Surrogate-model predictions

Crystal  Space group  Case  Functional  Remark  Result
4H-SiC  -  Mg substituting for Si in the first coordination shell of As substituting for Si  estimated HSE06  -  energy gain upon As_Si(+1) + Mg_Si(0) → As_Si–Mg_Si(+1) 0.17 eV
monoclinic ZrO2  -  Cu at an interstitial site paired with a single In atom replacing Zr at nearest-neighbour distance  ML-HSE06  shallow levels aren't counted  transition level above valence band (+2/+1) 0.65 eV
rutile GeO2  -  As on Ge's site next to S on O's site  surrogate HSE06  -  binding energy evaluated at the conduction band's bottom 0.54 eV
monoclinic HfO2  P21/c  Br occupying one O site adjacent to N substituting for O  ML-predicted HSE06  -  fixed-charge binding energy (q = +3) 0.32 eV
hexagonal GaN  -  Ge on Ga's site next to interstitial Be  ML-HSE06  -  binding energy (attraction positive) for Ge_Ga(+1) + Be_i(+2) → Ge_Ga–Be_i(+3) -1.04 eV
α-Al2O3  -  Br on O's site next to interstitial F  estimated HSE06  -  binding energy, neutral complex from neutral partners 7.02 eV
diamond cubic Si  -  Be_Si substitutional defect paired with substitutional Sn on the Si site at nearest-neighbour distance  ML-HSE06  shallow levels aren't counted  location of ε(0/-1) above the valence band edge 0.1 eV
α-quartz SiO2  -  Y_Si substitution next to a zinc atom occupying a silicon site  ML-estimated HSE06  -  neutral binding energy 2.06 eV